Predictions of a model fitted to DFT for materials that may not exist (not first-principles results).

B4 Rh6 Sr1 [P6/mmm, no. 191] / ML-r2SCAN, quasi-harmonic to first order / α$_{V}$/3 at 300 K (r2SCAN) 7.8 ppm/°C
ScInSe3 [Cmc21], (010) surface / ML-RPBE / DFT (RPBE) adsorption energy for S* 1.18 eV
interface of InAs$_{0.875}$Sb$_{0.125}$ with Al$_{0.9375}$Ga$_{0.0625}$As on a (110) GaAs$_{0.3125}$P$_{0.6875}$ substrate / ML-HSE06 + SOC (remark: this method failed a lab check) / E$_{c}$(Al$_{0.9375}$Ga$_{0.0625}$As) - E$_{c}$(InAs$_{0.875}$Sb$_{0.125}$) 0.73 eV
Cu2 Pb1 Se2 [Pnma, no. 62], (1 0 0) slab / ML-r2SCAN+rVV10 / surface energy 0.48 J/m^2